Estimates, from a fitted model

For each compound: ML-estimated Poisson's ratio; ML-estimated volume per atom [Å³ per atom]; ML-estimated formation enthalpy [eV/atom]; ML-estimated bulk modulus [GPa]
Ag2Se0.9S0.1: 0.41 20.3 -0.12 63
InSi2: 0.31 20.3 0.09 71
Pd3Al0.1Tl1.9Se2: 0.36 20.6 -0.38 65
In0.92Bi0.08: 0.40 26.9 -0.05 39.9
Na2Li2SiS4: 0.28 19.93 -1.34 31.5
Ni1.8Co0.2O9: 0.28 13.25 -0.42 31.2
LaRh5: 0.32 17.38 -0.26 165
Zr3GeC2: 0.22 15.05 -1.02 177
Mg3Sb0.3085O0.6865Sn0.995Te0.01: 0.25 19.48 -0.97 62
Ta6AlSiC4: 0.25 12.92 -0.61 244